About these data: all values are estimated by a machine-learned model of the named method and are neither calculated nor measured. Some random noise has been added.

In this work, the binding energy (positive if they attract) (between neutral defects) for the Cl_O–Fᵢ center in cubic Y₂O₃ at the ML-estimated HSE06 level is 3.46 eV.
The entry for the Cr_i–Ru_i complex in 2H-WSe2 (P63/mmc, #194) records the ML-estimated HSE06 binding energy E_b for neutral defects (positive means attraction) as about 0.9 eV.
The ML-estimated HSE06 prediction for the binding energy (positive if they attract) (between neutral defects) of a vacancy of Sb next to interstitial F in zinc-blende GaSb (F-43m) is about 2.0 eV.
With exchange and correlation described by ML-estimated HSE06, the E_bind (positive = bound) for neutral pair from neutral constituents for the silicon–selenium complex (Si_O–Se_O) in theta-Al2O3 is -1.0 eV.
Result for a defect pair in single-layer MoTe2 with an adsorbed Zn atom next to an added S atom on top of the layer, ML-estimated HSE06 level, binding energy (energy released when two neutral defects form a neutral pair): 1.9 eV.
Turning to interstitial Al next to interstitial Fe in zinc-blende CdTe (F-43m), the ML-estimated HSE06 binding energy (positive if they attract) (between neutral defects) amounts to 2.1 eV.
With exchange and correlation described by ML-estimated HSE06, the Eb (neutral pair from neutral constituents, positive = bound) for N substituting for Se adjacent to Mn at an interstitial site in zinc-blende ZnSe is 3.0 eV.
The binding energy (positive if they attract) (between neutral defects) obtained with ML-estimated HSE06 for a bromine dopant on an oxygen site paired with an interstitial gold atom in bixbyite In2O3 is 0.6 eV.
The ML-estimated HSE06 E_b (positive = bound) for neutral pair from neutral constituents for a substitutional F impurity at the O site complexed with a substitutional Te impurity at the O site (F_O–Te_O) in rutile SnO₂ is 0.1 eV.
The ML-estimated HSE06 prediction for the pair binding energy for neutral pair from neutral constituents (positive if bound) of the (Se_N + Si_N) complex in h-BN (P6_3/mmc) is 3.83 eV.
The predicted pairing energy for neutral defects (isolated defects minus complex) for W in an interstitial position paired with Sc in an interstitial position in wurtzite GaN (P6_3mc, hexagonal), using ML-estimated HSE06, is 1.97 eV.
